crystal, symmetry, case, method, remark, transition level above valence band (+1/0) [eV]
InGaAlSb3, Imm2, Si on Al's site, ML-r2SCAN+rVV10 with HSE06 band edges, further charges may be stable, 0.93
strontium tungsten nitride Sr3WN4, "Pmn21, No. 31", O incorporated on the N sublattice (O_N), ML-r2SCAN with HSE06 band edges, further charges may be stable, 2.66